Estimates, from a fitted model

ML-estimated minimum direct gap [electron volts]:
BaCeCrS4: 1.3
Sn₀.₉₁In₀.₀₉S: 1.3
NbTl3Te4 (P-43m): 1.4
O₆P₂Pt: 3.7
Li2ZnSiO4: 6.5
GeS₀.₄₉Se₀.₅₁: 1.4
Li2ZnSnH2O5: 4.7